Machine-learning estimates, not calculations

- α-Al2O3 (space group No. 167), Sc(Al)-C(Al) complex: estimated DFT-HSE06 (remark: shallow levels aren't counted) (0/-) acceptor level below the conduction band 3.21 eV
- MgO (space group No. 225), diffusion of the Sr(Mg)-V(Mg) complex, rock-salt, q=-2: ML-estimated DFT-r2SCAN migration barrier 2.58 eV
- Ge (space group Fd-3m), P migration by the interstitial mechanism, diamond-cubic, charge +3: ML-estimated DFT-r2SCAN migration barrier 1.16 eV
- 2H-MoS2, V(S)-N(S) complex: estimated DFT-HSE06 pairing energy for N(S)[0] + V(S)[0] ⇌ (N(S)-V(S))[0] (positive means attraction) 0.51 eV
- wurtzite AlN (space group P63mc), Al on N's site next to S on N's site: ML-DFT-HSE06 pairing energy for p-type limit, E_F = E_v (positive means attraction) -1.64 eV
- zinc blende GaAs, Be(i)-O(As) complex: ML-estimated DFT-HSE06 pairing energy for p-type limit, E_F = E_v (positive means attraction) -0.03 eV
- alpha-quartz SiO2 (space group No. 154), K(i)-V(O) complex: ML-DFT-HSE06 pairing energy for V(O)[0] + K(i)[0] ⇌ (V(O)-K(i))[0] (positive means attraction) 1.57 eV
- La2O3 (space group No. 164), migration of the Br interstitial, hexagonal, q=-1: surrogate DFT-r2SCAN migration barrier 0.9 eV
- diamond cubic Si, Fe(i)-Te(Si) complex: ML-DFT-HSE06 pairing energy for Te(Si)[+] + Fe(i)[0] ⇌ (Te(Si)-Fe(i))[+] (positive means attraction) 0.31 eV
- monoclinic HfO2 (space group No. 14), H(i)-Ti(Hf) complex: ML-estimated DFT-HSE06 (remark: shallow levels aren't counted) (0/2-) transition level above the valence band 4.39 eV
- sphalerite (ZnS), Cr(i)-Br(S) complex: ML-estimated DFT-HSE06 (remark: shallow levels aren't counted) (2+/+) double donor level above the valence band 1.6 eV
- fluorite CaF2, Li(i)-La(Ca) complex: ML-predicted DFT-HSE06 (remark: shallow levels aren't counted) (2+/+) double donor level above the valence band 8.26 eV
- C (space group No. 227), Li(i)-N(C) complex: surrogate DFT-HSE06 pairing energy for neutral defects (positive means attraction) 3.65 eV
- HfSiO4 (space group No. 141), migration of the Ag interstitial, zircon-type, q=-1: surrogate DFT-r2SCAN migration barrier 0.22 eV
- monoclinic ZrO2 (space group P21/c), O on Zr's site next to interstitial Mn: estimated DFT-HSE06 pairing energy for O(Zr)[2-] + Mn(i)[0] ⇌ (O(Zr)-Mn(i))[2-] (positive means attraction) 2.66 eV
- argutite (GeO2), interstitial vanadium complexed with a Zr dopant on a Ge site: ML-predicted DFT-HSE06 pairing energy for Zr(Ge)[0] + vanadium(i)[3+] ⇌ (Zr(Ge)-vanadium(i))[3+] (positive means attraction) 0.29 eV
- 4H-SiC, N(i)-B(C) complex: ML-DFT-HSE06 pairing energy for n-type limit, E_F = E_c (positive means attraction) -0.34 eV
- hexagonal GaN, interstitial vanadium complexed with a Fe dopant on a Ga site: surrogate DFT-HSE06 (remark: shallow levels aren't counted) (2+/+) double donor level above the valence band 1.88 eV
- bixbyite In2O3 (space group No. 206), Mn(i)-La(In) complex: ML-predicted DFT-HSE06 (remark: shallow levels aren't counted) (+/0) donor level below the conduction band 0.07 eV
- monoclinic Ga2O3, Mn(i)-In(Ga) complex: surrogate DFT-HSE06 pairing energy for In(Ga)[0] + Mn(i)[0] ⇌ (In(Ga)-Mn(i))[0] (positive means attraction) 0.06 eV
- 2H-WSe2, B(W)-Al(W) complex: ML-estimated DFT-HSE06 pairing energy for neutral defects (positive means attraction) 0.8 eV
- CuAu-I ordered In0.5Ga0.5As, S(As)-Mg(Ga) complex, an ordered alloy: ML-DFT-HSE06 pairing energy for neutral defects (positive means attraction) 1.36 eV
- Si2N2O (space group Cmc21), Sr on Si's site next to a vacancy of N: ML-estimated DFT-HSE06 (remark: shallow levels aren't counted) (+/0) donor level above the valence band 1.64 eV
- zinc blende InP, Se(P)-Nb(In) complex: ML-estimated DFT-HSE06 pairing energy for Nb(In)[0] + Se(P)[+] ⇌ (Nb(In)-Se(P))[+] (positive means attraction) 0.31 eV